To the reader: each result here is what a machine-learned model estimates the named functional would give, not a calculation or measurement. Some random noise has been added.

If you need the interfacial segregation energy for the Nb3Ir (relaxed from COD 4124664)/Si(111) heterointerface hosting the In_Si substitutional defect (remark: an idealized interface), ML-estimated r²SCAN gives -1.73 eV.
Modelling the Zn_i defect located at the Si(001)/Ta0.9Nb0.1O2.5 boundary (remark: an idealized interface; a learned potential made the glass) with ML-estimated r²SCAN, one finds that the bulk-to-interface transfer energy (dopant energy at the best interface site minus that in the semiconductor) is -0.9 eV.
When Zn substituting for Ge at an interface site in the AuGa/Ge(110) stack (remark: an idealized interface) is treated with ML-estimated r²SCAN, the interface segregation energy is about -0.37 eV.
Density functional theory with ML-estimated r²SCAN puts the interfacial dopant segregation energy for an extra Ag atom between lattice sites at the buried interface of YGe-covered SiGe(110) (remark: an idealized interface) at -1.7 eV.
Question: For substitutional Se at an interface site in the Ta/Ge(001) stack (remark: an idealized interface), what is the bulk-to-interface segregation energy in ML-estimated r²SCAN? Answer: -2.4 eV.
In the case of one Sn atom in place of a host Si atom at the Si(001) face beneath a layer of VN (remark: an idealized interface), the minimum segregation energy (interface minus semiconductor interior, at the most favourable site) from ML-estimated r²SCAN is -0.35 eV.
Note on a single F interstitial at the junction of NbGa3 and SiGe(001) (remark: an idealized interface): interfacial segregation energy with ML-estimated r²SCAN is -1.26 eV.
The entry for the Nb0.9Ti0.1O2.45/SiGe(001) heterointerface hosting the Zn_i defect (remark: an idealized interface; a learned potential made the glass) records the ML-estimated r²SCAN segregation energy (negative when the best interface site is more stable than a site inside the semiconductor) as -1.92 eV.
ML-estimated r²SCAN energy of segregation (dopant at the optimal interface site minus dopant in the semiconductor) for Pt3Si (cementite type) on SiGe(110) with interstitial Co at the interface (remark: an idealized interface): -2.2 eV.
Turning to an interface between Pd2Ge and Si(111) containing interstitial Sc (remark: an idealized interface), the ML-estimated r²SCAN segregation energy (best interface site versus semiconductor bulk, negative values favour pile-up) amounts to about -2.1 eV.
Next is the Hf interstitial at the TiPdGe/Si(001) interface (remark: an idealized interface), where ML-estimated r²SCAN puts the segregation energy per atom (most stable interface position minus a position inside the semiconductor) at -1.8 eV.
When a single Zr interstitial in the interfacial region of Er5Si3 (Mn5Si3 type)/Si(111) (remark: an idealized interface) is treated with ML-estimated r²SCAN, the segregation energy per atom (most stable interface position minus a position inside the semiconductor) is -2.6 eV.
For a system consisting of interstitial S at the Si(110) face beneath a layer of Ga (remark: an idealized interface), the ML-estimated r²SCAN energy of segregation (dopant at the optimal interface site minus dopant in the semiconductor) is about -4.5 eV.
Applied to the Nb (bcc)/SiGe(110) interface with the Li interstitial (remark: an idealized interface), ML-estimated r²SCAN gives the segregation energy (final minus initial energy as the dopant leaves the semiconductor interior for the best interface site) as -1.22 eV.
ML-estimated r²SCAN | the Ni interstitial at the interface of ScGe (CrB type) on SiGe(001) (remark: an idealized interface) | interfacial segregation energy | -1.3 eV
The best-site segregation energy for an extra Ag atom between lattice sites at the buried interface of Rh2Sn-covered Si(111) (remark: an idealized interface), according to ML-estimated r²SCAN, is -2.67 eV.
Turning to the Li interstitial at the plane of contact between Sr (fcc) and Si(111) (remark: an idealized interface), the ML-estimated r²SCAN interfacial dopant segregation energy amounts to -0.9 eV.
